Estimated by a model fitted to DFT

Within ML-predicted HSE06 hybrid DFT, As at the Si position adjacent to Hf at the Si position in low quartz (silicon(IV) oxide) is found to have a pair binding energy (As$_\text{Si}^{-}$ + Hf$_\text{Si}^{0}$ → (As$_\text{Si}$-Hf$_\text{Si}$)$^{-}$, positive = bound) of 0.81 eV. P on O's site next to Sc on Hf's site in monoclinic HfO2 in P21/c was studied in ML-HSE06 hybrid DFT, where its pair binding energy (Fermi level at the host's own trapped hole's level, positive = bound) equals 1.57 eV. Within ML-estimated r2SCAN meta-GGA, interstitial Cd diffusion in 3C-carborundum in F$\bar{4}$3m (+2 charge state) is found to have a migration barrier of 1.98 eV. Within ML-predicted r2SCAN meta-GGA, interstitial Ni diffusion in diamond-cubic carbon in Fd$\bar{3}$m (+2 charge state) is found to have a migration barrier of 0.93 eV. Within surrogate r2SCAN meta-GGA, interstitial Sb diffusion in α-quartz germanium(IV) oxide in P3$_{1}$21 (+1 charge state) is found to have a migration barrier of 0.89 eV. Within ML-HSE06 hybrid DFT, Fe at the Al position adjacent to Sr at the Al position in alpha-aluminum(III) oxide is found to have a pair binding energy (Fe$_\text{Al}^{0}$ + Sr$_\text{Al}^{-}$ → (Fe$_\text{Al}$-Sr$_\text{Al}$)$^{-}$, positive = bound) of 0.32 eV.